ML estimates

ML-DFT-r2SCAN run on Sc3Ni on amorphous Al2O3 (remark: a learned potential made the glass; this method failed a lab check) finished: eWF = 3.43 eV
ML-DFT-r2SCAN run on Ir3La on an a-ZrO2 substrate, interfacial oxygen 7 nm⁻² (remark: a learned potential made the glass; this method failed a lab check) finished: eWF = 4.41 eV